Estimates, from a fitted model

For each compound: ML-estimated lattice constant a [Å]; ML-estimated bulk modulus K [GPa]; ML-estimated melting temperature [K]; ML-estimated Young modulus [GPa]
tetragonal Fe2Cs2O3 (P4_32_12, #96): 6.9 39.0 1200 42.7
ZnCrHg6 (Pm-3m): 7.2 45.3 510 28.1
BaNi1.9Co0.1As2 (I4/mmm): 4.14 65 1400 77
cubic DyPbTe0.06Au0.94 (F-43m, #216): 7.3 86 1400 95
tetragonal C3H9Y (P4_2/n, #86): 10.3 23.5 520 36.5
hexagonal CoTlGd3S7 (P6_3, #173): 9.6 62 1500 74
CoTa1.76Sb0.24O6 (P42/mnm): 4.74 206 2000 228
KAs2Ru2 (I4/mmm): 4.09 43.7 1400 68
hexagonal K2B3Ru (P6/mmm, #191): 4.97 42.6 1400 69
hexagonal Ni3SmSi2 (P6/mmm, #191): 5.33 137 1700 194
cubic Pr1.3Bi0.7Ru2O6.94 (Fd-3m, #227): 10.5 173 1600 184
NdAgSn (P-62m): 5.58 69 1600 99
tetragonal Sc3Zr6N11 (P4bm, #100): 7.5 197 2400 312
Ba2OCl2 (P42/nmc): 5.81 37.5 1300 42.0
tetragonal ZnCsNaTe2 (I4/mmm, #139): 5.17 20.1 1100 26.4
cubic Al15Li3N4 (Im-3m, #229): 5.52 89 1200 132
LiCdH6Cr (P-31c): 5.50 31.4 620 49.4
hexagonal As3Ca5ClO12 (P6_3/m, #176): 10.2 82 1700 91
hexagonal MoNi4Nd (P6/mmm, #191): 5.63 153 1500 153
cubic IrAlLa (P2_13, #198): 7.4 104 1600 93
Na8PbO6 (R-3): 6.9 57 1200 81
Nd(Ru2Ge)2 (P42/mnm): 7.8 177 1900 177
cubic WRb2I6 (Fm-3m, #225): 11.3 12.8 810 15.0
hexagonal Al9SiRh3 (P6_3/mmc, #194): 7.1 134 1600 194